Predictions of a model fitted to DFT for known or invented materials

## cubic CrGaZr2 (space group Fm-3m)
ML-r²SCAN results
magnon bandwidth W: 284 meV

## monoclinic Cl4F2Rb2Sn (space group C2/m)
ML-r2SCAN+rVV10 results
estimated minimum vertical gap between the valence and conduction bands: 3.83 eV

## Hf2Zn3Sn (space group Pmm2)
ML-r²SCAN results
imaginary part of the dielectric function at 633 nm: 19.6

## triclinic F5Mg2Na (space group P1)
ML-r2SCAN shifted to the HSE06 gap results
refractive index at a wavelength of 589 nm: 1.36

## rhombohedral Ag11Cu6La6Pd6 (space group R3)
ML-r²SCAN results
transverse wave speed cT: 1.61 km/s

## monoclinic BeBi7CdLa7S23 (space group P2_1/m)
ML-r2SCAN+rVV10 results
gap to the next-higher conduction band: 0.04 eV

## Ca4CuZn3 (space group Pmm2)
ML-r²SCAN results
ε2 at 3 eV excluding the intraband (Drude) term: 3.33

## orthorhombic B2Co2Ge (space group Fddd)
ML-r²SCAN results
elastic stiffness C33: 371 GPa